Approximate values from a learned model for known or invented materials (not calculations):

1. AlCoRuSi (P4mm, no. 99): ML-r2SCAN wavelength of the dip in reflectivity 526 nm
2. Bi3Pd4SnSr2 (P-4m2, no. 115): ML-r2SCAN wavelength of the dip in reflectivity 473 nm
3. GaRh3Si4Y2 (P-4m2, no. 115): ML-r2SCAN wavelength of the dip in reflectivity 486 nm
4. P3SSc4 (Pm-3m, no. 221): ML-r2SCAN+rVV10 wavelength of the dip in reflectivity 609 nm
5. AuPSrZn (P4/nmm, no. 129): ML-r2SCAN wavelength of the dip in reflectivity 487 nm
6. CuGe2PtY (I-4m2, no. 119): ML-r2SCAN wavelength of the dip in reflectivity 578 nm
7. La4DySbP6 (P-1): ML-r2SCAN+rVV10 wavelength of the dip in reflectivity 527 nm
8. Pd4AgGa (F-43m): ML-r2SCAN wavelength of the dip in reflectivity 499 nm
9. skutterudite LaOs4Sb12: ML-r2SCAN wavelength of the dip in reflectivity 499 nm
10. AgAuZnZr (F-43m, no. 216): ML-r2SCAN wavelength of the dip in reflectivity 482 nm
11. AgAu2Ba5 (I4/mcm, no. 140): ML-r2SCAN wavelength of the dip in reflectivity 430 nm
12. AlDyZn (P63/mmc, no. 194): ML-r2SCAN wavelength of the dip in reflectivity 474 nm
13. HfCuZn2 (Cmcm): ML-r2SCAN wavelength of the dip in reflectivity 478 nm
14. ZrFeRh6 (P4/mmm): ML-r2SCAN wavelength of the dip in reflectivity 475 nm
15. AsLa4SeTe2 (P2/m, no. 10): ML-r2SCAN+rVV10 wavelength of the dip in reflectivity 665 nm
16. GeInMg3 (C2/m, no. 12): ML-r2SCAN wavelength of the dip in reflectivity 643 nm